These calculated values have been blurred a little, so none is exact

When vanadium migration by the interstitial mechanism in Si [Fd-3m] (diamond-cubic, charge 0, unpaired electrons: 1) is calculated with approximate HSE06 hybrid DFT (remark: If the spin changes on the way, to 5 unpaired electrons, the barrier in r2SCAN could be as low as 1.18 eV; In HSE06 the form with 5 unpaired electrons is 0.09 eV lower, and its own barrier is 1.00 eV; If the spin changes on the way, to 3 unpaired electrons, the barrier in r2SCAN could be as low as 1.38 eV; If the spin changes on the way, to 3 unpaired electrons, the barrier in HSE06 could be as low as 1.12 eV), the 3D migration barrier is 1.05 eV.

We ran approximate r2SCAN on Sb migration by the interstitial mechanism in ZrO2 [P21/c] (monoclinic, charge +5) (remark: r2SCAN's barrier changed by -0.31 eV from the smaller supercell to the larger, so it may not be converged in the cell's size) and found that its migration barrier (along [1 0 1]) is 1.98 eV.

When Cl migration by the interstitial mechanism in GaN [P63mc] (wurtzite, charge +1) is calculated with approximate r2SCAN, the migration barrier (in all three dimensions) is 1.2 eV.

We ran approximate r2SCAN on Hf migration by the interstitial mechanism in BeO [P63mc] (wurtzite, charge +2) and found that its rate-limiting migration barrier (within the (0 0 1) plane) is 1.81 eV.

When Cu(i) carrying total charge +1 in garnet Y3Al5O12 is calculated with approximate r2SCAN, the diffusion barrier (in all three dimensions) is 0.17 eV.

We ran approximate r2SCAN on mobile interstitial As in the +5 charge state in rhombohedral LiTaO3 (remark: The lowest form's or the saddle's largest moves, in the smaller cell and then in HSE06, add up to over 0.8 Å, so HSE06's value is less sure) and found that its migration barrier (in all three dimensions) is 2.91 eV.

When Be hopping via vacancies in Ga2O3 [C2/m] (β-phase, on Ga's site, paired with a vacancy of Ga, charge -4) is calculated with approximate HSE06 (remark: The guest and the vacancy have formal charges of one sign, so they may repel, and be kept together only by the definition), the long-range migration barrier (along [0 0 1]) is 1.9 eV.

When vacancy-assisted Sb on C sites (with V_C) [-1] in diamond is calculated with approximate r2SCAN (remark: r2SCAN's barrier changed by -0.91 eV from the smaller supercell to the larger, so it may not be converged in the cell's size), the diffusion barrier (in all three dimensions) is 10.15 eV.

When the 0 state of the interstitial O atom in zinc-blende GaP is calculated with approximate HSE06, the migration barrier (in all three dimensions) is 2.24 eV.

When the Ga interstitial [+3] in MgO (rock-salt) is calculated with approximate r2SCAN, the migration barrier (in all three dimensions) is 0.72 eV.

When Se migration by the vacancy mechanism in ZnTe [F-43m] (zinc-blende, on Te's site, paired with a vacancy of Te, charge 0) is calculated with approximate HSE06, the migration barrier (in all three dimensions) is 2.47 eV.

When Pt_int with charge 0 in fluorite CaF2 is calculated with approximate HSE06, the migration barrier (in all three dimensions) is 0.85 eV.

We ran approximate r2SCAN on P_Si–V_Si pair, q = +1 in SiC (3C) (remark: In r2SCAN the search met a form with two or more host atoms on other elements' sites, 3.4 eV under the path's top; The program warned of excitonic_instability at the lowest form or on the highest hop, so an electronic state may not be the lowest; At the highest saddle the closed shell isn't the lowest electronic state; If the spin changes on the way, to 2 unpaired electrons, the barrier in r2SCAN could be as low as 5.68 eV; If the spin changes on the way, to 2 unpaired electrons, the barrier in HSE06 could be as low as 6.40 eV) and found that its rate-limiting migration barrier (in all three dimensions) is 6.39 eV.

We ran approximate HSE06 on the +6 state of Mo_i in anatase TiO2 and found that its diffusion barrier (in all three dimensions) is 2.49 eV.

When W_i in the +6 charge state in Hf0.5Zr0.5O2 in hafnia's polar orthorhombic form, with Hf and Zr in alternate (001) planes is calculated with approximate r2SCAN (remark: r2SCAN's barrier changed by -1.08 eV from the smaller supercell to the larger, so it may not be converged in the cell's size; In r2SCAN a form with the displaced host atom further from the guest, or the host further rearranged, lies up to 0.8 eV below the lowest compact form; The r2SCAN search in 96 sites also met a path whose top is at only about 2.0 eV), the activation energy for migration (along [0 0 1]) is 2.64 eV.

When the O_N-V_N pair in the +2 charge state in BN [P63/mmc] (hexagonal) is calculated with approximate r2SCAN (remark: The guest and the vacancy have formal charges of one sign, so they may repel, and be kept together only by the definition; At the highest saddle the closed shell isn't the lowest electronic state), the hopping barrier for long-range diffusion (within the (0 0 1) plane) is 5.85 eV.